# Properties predicted by machine learning for materials that may not exist

rhombohedral Mo<sub>3</sub>Sb<sub>4</sub> (space group #148) by ML-r2SCAN => room-temperature resistivity 206 μΩ cm